Machine-learning estimates, not calculations

According to ML-HSE06, Lu on Hf's site next to interstitial Cu in HfO2 (Pca21) has a binding energy (positive if they attract) (Lu_Hf(-1) + Cu_i(+2) → Lu_Hf–Cu_i(+1)) of 0.49 eV.

At the ML-predicted HSE06 level, C on Ga's site next to interstitial vanadium (V, which isn't a vacancy) in zinc-blende GaAs (F-43m) shows a binding energy (positive if they attract) (C_Ga(0) + vanadium_i(0) → C_Ga–vanadium_i(0)) of 1.52 eV.

At the ML-estimated HSE06 level, C on the Sr site paired with a H interstitial in tetragonal SrTiO3 shows a binding energy (positive if they attract) (Fermi level at mid-gap) of 0.99 eV.

According to ML-estimated HSE06, Ge on the Si site paired with In on the C site in zinc-blende SiC has a binding energy (positive if they attract) (between neutral defects) of 0.05 eV.

At the ML-predicted HSE06 level, B on the La site paired with a Cu interstitial in A-type La2O3 shows a binding energy (positive if they attract) (B_La(0) + Cu_i(+2) → B_La–Cu_i(+2)) of 1.11 eV.

At the ML-estimated HSE06 level, Be on the Al site paired with a N self-interstitial in AlN shows a binding energy (positive if they attract) (Be_Al(-1) + N_i(0) → Be_Al–N_i(-1)) of 0.94 eV.

According to surrogate HSE06, La on the Ge site paired with a H interstitial in rutile GeO2 (P42/mnm) has a binding energy (positive if they attract) (La_Ge(+1) + H_i(+1) → La_Ge–H_i(+2)) of 0.31 eV.

At the ML-predicted HSE06 level, Be on Sn's site next to interstitial K in rutile SnO2 (P42/mnm) shows a binding energy (positive if they attract) (Be_Sn(-2) + K_i(+1) → Be_Sn–K_i(-1)) of 1.62 eV.

At the ML-estimated HSE06 level, Cu on the Si site paired with a K interstitial in alpha-quartz SiO2 (P3221) shows a binding energy (positive if they attract) (Fermi level at mid-gap) of 3 eV.

According to ML-predicted HSE06, Ga on the Ti site paired with a Na interstitial in rutile TiO2 has a binding energy (positive if they attract) (Ga_Ti(0) + Na_i(+1) → Ga_Ti–Na_i(+1)) of 0.17 eV.

According to ML-HSE06, a vacancy of Ga next to a vacancy of Ga in β-Ga2O3 (C2/m) has a binding energy (positive if they attract) (v_Ga(-1) + v_Ga(-1) → v_Ga–v_Ga(-2)) of 0.62 eV.

At the estimated HSE06 level, interstitial Fe next to interstitial N in diamond cubic Si (Fd-3m) shows a binding energy (positive if they attract) (between neutral defects) of 1.46 eV.